Machine-learning estimates, not calculations

surrogate HSE06 run on tetragonal SrTiO3, complex of nickel on the titanium site and tungsten substituting for titanium (remark: shallow levels aren't counted) finished: -1/-2 charge-state transition energy above the VBM = 3.38 eV
ML-estimated HSE06 run on silicon, one Fe atom in an interstitial position with Na on the Si sublattice as its nearest neighbour (remark: shallow levels aren't counted) finished: thermodynamic charge transition level (0/-1) from the valence band = 1.02 eV
ML-estimated HSE06 run on sapphire (Al2O3), V_Al defect as a nearest neighbour of a single Sn atom replacing Al (remark: shallow levels aren't counted) finished: 0/-1 level relative to the VBM = 1.39 eV
ML-estimated HSE06 run on 3C-SiC, Cl substituting for C immediately neighbouring a vacancy on the C sublattice (remark: shallow levels aren't counted) finished: +1/0 thermodynamic level (from VBM) = 2.21 eV
ML-predicted HSE06 run on monoclinic HfO2, indium in place of one hafnium atom beside a B_Hf substitution (remark: shallow levels aren't counted) finished: thermodynamic charge transition level (-3/-4) from the valence band = 5.61 eV
ML-predicted HSE06 run on bulk 2H-MoS2, Ta substituting for Mo next to an extra F atom between lattice sites (remark: shallow levels aren't counted) finished: ε(-1/-2) above the valence band maximum = 0.36 eV
ML-estimated HSE06 run on wurtzite GaN (P63mc), Fe on Ga's site next to La on Ga's site (remark: shallow levels aren't counted) finished: energy of the +1/0 transition above the valence band top = 0.49 eV
estimated HSE06 run on hexagonal La2O3, Zr at a site normally held by La with an extra Mn atom between lattice sites as its nearest neighbour (remark: shallow levels aren't counted) finished: +1/0 ionization level above the VBM = 4.11 eV
surrogate HSE06 run on CaF2 (Fm-3m), one I atom in place of a host F atom with Cd on the Ca sublattice as its nearest neighbour (remark: shallow levels aren't counted) finished: 0/-2 level relative to the VBM = 8.37 eV
estimated HSE06 run on quartz-type GeO2, Ca_Ge-P_Ge complex (remark: shallow levels aren't counted) finished: 0/-1 level relative to the VBM = 2.14 eV
surrogate HSE06 run on rhombohedral LaAlO3, F_O substitutional defect next to the Ti-on-La substitution (remark: shallow levels aren't counted) finished: transition level above valence band (+1/0) = 4.37 eV
ML-predicted HSE06 run on wurtzite ZnO, complex of lithium at a zinc site and antimony at a zinc site (remark: shallow levels aren't counted) finished: +2/+1 charge-state transition energy above the VBM = 1.98 eV
surrogate HSE06 run on SiGe, ordered as zinc blende (the real alloy is random), nearest-neighbour pair of P at a site normally held by Si and Bi occupying one Si site (remark: shallow levels aren't counted) finished: location of ε(+2/0) above the valence band edge = 0.73 eV
surrogate HSE06 run on wurtzite AlN (P63mc), Se on the N sublattice immediately neighbouring the Zr_Al substitutional defect (remark: shallow levels aren't counted) finished: transition level for +1/0 relative to the VBM = 4.29 eV
estimated HSE06 run on cubic diamond (C), Ga_C substitution paired with an O_C substitution (remark: shallow levels aren't counted) finished: ε(-1/-2) above the valence band maximum = 4.83 eV
estimated hybrid DFT (HSE06) run on monoclinic zirconium dioxide (P2₁/c), scandium dopant on a zirconium site neighboring vanadium in an interstitial position (remark: shallow levels aren't counted) finished: (3+/2+) thermodynamic transition level above the valence band edge = 0.06 eV